SO3 (Cmcm); ML-r2SCAN; estimated gap slope with log volume: -0.2 eV
Na3VO2S2 (No. 14); ML-r2SCAN; estimated gap slope with log volume: 0.2 eV
AuAlSe3 (Cc); ML-r2SCAN; estimated gap slope with log volume: 1.0 eV
AgPd(BF4)2 (No. 116); ML-r2SCAN; estimated gap slope with log volume: 0.3 eV
MnGeOSe (No. 129); ML-r²SCAN+rVV10; estimated gap slope with log volume: 2.2 eV
SrMg14CoO16 (No. 47); ML-r²SCAN+U; estimated gap slope with log volume: 0.5 eV
MgGe(TaO4)2 (C2/m); ML-r2SCAN; estimated gap slope with log volume: -2.3 eV
BiSc2O5 (No. 9); ML-r²SCAN+rVV10; estimated gap slope with log volume: -0.4 eV
YAgZnF6 (No. 163); ML-r2SCAN; estimated gap slope with log volume: 2.4 eV
Si3Sb8W5Se2S6 (No. 14); ML-r²SCAN+rVV10; estimated gap slope with log volume: 1.1 eV
YScV2O8 (P-3m1); ML-r2SCAN; estimated gap slope with log volume: -1.3 eV
Na9Te10H2OF5 (No. 2); ML-r²SCAN+U; estimated gap slope with log volume: 1.4 eV
Zn3Al2S6 (No. 146); ML-r2SCAN; estimated gap slope with log volume: -4.8 eV
Sr2V2O7 (No. 12); ML-r2SCAN; estimated gap slope with log volume: -1.3 eV
RbSc7Ga21N29 (No. 187); ML-r2SCAN; estimated gap slope with log volume: -2.8 eV
SrB3P3PtF24 (C2/m); ML-r²SCAN+rVV10; estimated gap slope with log volume: 0.0 eV
CrZn2SnO6 (No. 14); ML-r2SCAN; estimated gap slope with log volume: -0.1 eV
TlBi25O39 (No. 1); ML-r²SCAN+rVV10; estimated gap slope with log volume: 1.9 eV
MgCa2As2 (No. 164); ML-r²SCAN+rVV10; estimated gap slope with log volume: 1.9 eV
GaCrAsO6 (No. 102); ML-r²SCAN+U; estimated gap slope with log volume: -2.5 eV
VZn(MnF4)2 (No. 164); ML-r2SCAN; estimated gap slope with log volume: -0.2 eV
Mg3OF5 (No. 65); ML-r²SCAN+U; estimated gap slope with log volume: -1.4 eV
Y2MgGeS6 (No. 14); ML-r2SCAN; estimated gap slope with log volume: -0.9 eV
PdSeS (No. 19); ML-r²SCAN+rVV10; estimated gap slope with log volume: 5.6 eV